ML estimates for materials that may not exist (not calculations).

We ran ML-r2SCAN+U+rVV10 on the (211) surface of CaMnF6 (Fm-3m) and found that its VBM depth below vacuum is 8.75 eV.
We ran ML-r2SCAN+rVV10 on the (001) surface plane of tetragonal Rb9MgAs8Cl7 (P-42m, No. 111) and found that its VBM depth below vacuum is 3.64 eV.
When the (110) surface of Fr5InSe4 (P21/c) is calculated with ML-r2SCAN+rVV10, the VBM depth below vacuum is 3.14 eV.
When the (10-12) surface plane of hexagonal CsF (caesium fluoride) (P6_3/mmc, No. 194) is calculated with ML-DFT-r2SCAN, the VBM depth below vacuum is 5.35 eV.
When the (021) surface plane of orthorhombic KCu2FeV2O9 (Cmcm, No. 63) is calculated with ML-DFT-r2SCAN, the VBM depth below vacuum is 5.54 eV.
We ran ML-DFT-r2SCAN on the (011) surface plane of triclinic TaTeO5 (P1, No. 1) and found that its VBM depth below vacuum is 7.15 eV.
We ran ML-r2SCAN+rVV10 on the (112) surface of LiYNpS4 (Imma) and found that its VBM depth below vacuum is 5.36 eV.
When the (10-1) surface of Ge2CrAsO6 (P-1) is calculated with ML-r2SCAN+U, the VBM depth below vacuum is 5.75 eV.
When the (211) surface plane of cubic PdO2 (palladium(IV) oxide) (Fd-3m, No. 227) is calculated with ML-r2SCAN+rVV10, the VBM depth below vacuum is 6.23 eV.
We ran ML-DFT-r2SCAN on the (110) surface plane of monoclinic ZrP2O7 (zirconium(IV) pyrophosphate) (C2/c, No. 15) and found that its VBM depth below vacuum is 8.26 eV.
We ran ML-r2SCAN+rVV10 on the (010) surface plane of orthorhombic CaCdS2 (Pmn2_1, No. 31) and found that its VBM depth below vacuum is 6.12 eV.
When the (103) surface plane of tetragonal DyPaO4 (P4/mmm, No. 123) is calculated with ML-r2SCAN+rVV10 (remark: 4f levels left out), the VBM depth below vacuum is 6.45 eV.
When the (110) surface plane of orthorhombic RbSrI3 (Cmcm, No. 63) is calculated with ML-DFT-r2SCAN, the VBM depth below vacuum is 6.24 eV.
We ran ML-r2SCAN+U on the (010) surface of Yb2Co3O8 (C2) and found that its VBM depth below vacuum is 5.78 eV.
We ran ML-DFT-r2SCAN on the (141) surface plane of orthorhombic CdAlBiTe (Pca2_1, No. 29) and found that its VBM depth below vacuum is 4.97 eV.
We ran ML-r2SCAN+rVV10 on the (110) surface plane of orthorhombic K2PbSe3 (Cmce, No. 64) and found that its VBM depth below vacuum is 4.80 eV.